This document contains no calculations or measurements, only machine-learned estimates of what each named method would give. Some random noise has been added.

Within ML-predicted r2SCAN, the interfacial work of separation for the Cu(111)-on-Ru-ended RuSi(111) (caesium chloride structure) interface carrying 8.8 atoms/nm² of O (remark: not checked against measurements) comes to 1.5 J/m2.
Applied to Bi(0001) on Ti-ended Ti2AlN(0001) (211 MAX structure) with 1.57 ML of S trapped beneath the film (remark: this method has passed no lab check, and failed one on pairs that react), ML-predicted r2SCAN+rVV10 gives the relaxed work of separation (impurity left on the energetically preferred surface) as 0.54 J/m2.
The relaxed work of separation that ML-predicted r2SCAN assigns to a layer of Mo(110) on a substrate of baddeleyite-type HfO2(111) with 2.1 atoms of O per square nanometre sandwiched between them (remark: not checked against measurements) is 1.2 J/m2.
The interfacial work of separation (both surfaces relaxed, impurity retained by the one that binds it more strongly) obtained with ML-predicted r2SCAN+rVV10 for the Au(001)/delafossite-type PtCoO2(01-12) stack with a sheet density of 8.1e14 H atoms per cm² between the layers (remark: this method has passed no lab check, and failed one on pairs that react) is 1.36 J/m².
What does ML-predicted r2SCAN+rVV10 give for the relaxed adhesion energy (work per area to split the interface, minimized over which surface keeps the impurity) of Sn(100) in contact with FeB-type TiSi(001) across an interface containing S impurities at 1.3e15 cm⁻² (remark: this method has passed no lab check, and failed one on pairs that react)? 0.52 J/m².
For Ru(0001)/C-ended W2C(110) (ζ-Fe2N structure) with an amount of Al equivalent to 0.53 ML between film and substrate (remark: this method has passed no lab check, and failed one on pairs that react), we find the ML-predicted r2SCAN+rVV10 work of adhesion (energy per area to part the interface into relaxed surfaces, leaving the impurity where the energy is lower) to be about 3.38 J/m2.
The ML-predicted r2SCAN number for the impurity-modified work of separation of MoC(10-10) (tungsten carbide structure) coated with Pd(111), with 12.2 N atoms per square nanometre at the boundary (remark: not checked against measurements) is about 1.0 J/m2.
If ML-predicted r2SCAN is used for the Ag(001)/delafossite-type PdCoO2(01-12) boundary decorated with 0.70 ML of Ti (remark: not checked against measurements), the resulting relaxed interfacial work of separation is 0.4 J/m2.
For the relaxed film-substrate work of separation of the W(110)/Hf-ended HfB2(0001) (aluminium diboride structure) boundary decorated with 9.4e14 O atoms per square centimetre (remark: not checked against measurements), ML-predicted r2SCAN yields 1.53 J/m2.
Applied to Ti-ended Mn5Si3-type Ti5Si3(0001) coated with Cr(110), with P at an areal density of 3.5 nm^-2 at the boundary (remark: this method has passed no lab check, and failed one on pairs that react), ML-predicted r2SCAN+rVV10 gives the relaxed work of adhesion as 2.4 J/m2.
Entry for Ir(001)/Ni2Si(210) (Co2Si structure) with Mn at a coverage of 0.88 ML between film and substrate (remark: not checked against measurements): ML-predicted r2SCAN relaxed work of separation (impurity left on the energetically preferred surface) = 4.0 J/m2.
Q: What is the ML-predicted r2SCAN relaxed separation work (lower of the values for leaving the impurity on the film or on the substrate) for the Cr(110)-on-baddeleyite-type ZrO2(111) interface carrying 12.1 B atoms per square nanometre (remark: not checked against measurements)? A: 1.26 J/m².
According to ML-predicted r2SCAN, the relaxed interfacial work of separation for Pb(001) bonded to Sn-ended Zr2SnC(0001) (211 MAX structure) with an amount of H equivalent to 0.45 ML in between (remark: not checked against measurements) equals about 0.5 J/m².
For reference, the ML-predicted r2SCAN+rVV10 relaxed work of separation (cost per unit area of detaching the film, with the impurity on the more favourable face) for Ag(001) on scheelite-type HfGeO4(001) with C at a coverage of 1.23 ML trapped beneath the film (remark: this method failed a lab check: a work of adhesion's change between two substrates) is 0.3 J/m².
In ML-predicted r2SCAN, the relaxed adhesion energy (work per area to split the interface, minimized over which surface keeps the impurity) associated with the Ir(111)/ZrO2(-111) (baddeleyite structure) stack with Mn at a dose of 2.3e14 cm^-2 between the layers (remark: not checked against measurements) is 1.0 J/m².
If ML-predicted r2SCAN+rVV10 is used for the Al(111)/MgF2(110) (rutile structure) interface after the addition of 0.67 ML of S (remark: this method failed a lab check: a work of adhesion's change between two substrates), the resulting separation energy per unit area (after relaxation, impurity kept on the side that minimizes the energy) is 0.4 J/m².
Checked the ML-predicted r2SCAN interfacial work of separation (both surfaces relaxed, impurity retained by the one that binds it more strongly) for the Bi(0001)-on-NiSi(011) (MnP structure) interface carrying C at 1.71 monolayer coverage (remark: not checked against measurements) and got 0.20 J/m2.
In the case of the Al(001)/HfC(110) (rock salt structure) junction incorporating 8.8 atoms/nm² of C (remark: this method has passed no lab check, and failed one on pairs that react), the impurity-modified work of separation from ML-predicted r2SCAN+rVV10 is 2.1 J/m2.
